NiCu3Al4 (P4/mmm, tetragonal) by ML-r²SCAN -> interband ε2 (2 eV) 31.5
Sc2AuGa3 (Cccm) by ML-r²SCAN -> interband ε2 (2 eV) 20.2
Zr3NbGa2 (P4/mmm, tetragonal) by ML-r²SCAN -> interband ε2 (2 eV) 23.9
SrAg3S3 (P63/m, hexagonal) by ML-r2SCAN+rVV10 -> interband ε2 (2 eV) 0.492
Lu5Zn3Cd3Pd2 (Imm2, orthorhombic) by ML-r²SCAN -> interband ε2 (2 eV) 15.5
Au2Pt7 (R-3m, rhombohedral) by ML-r²SCAN -> interband ε2 (2 eV) 18.6
La8Zn6Fe4Co3Rh2 (I4/m, tetragonal) by ML-r²SCAN -> interband ε2 (2 eV) 20.7
Cu2NiAu2Ga2 (C2/m, monoclinic) by ML-r²SCAN -> interband ε2 (2 eV) 15.3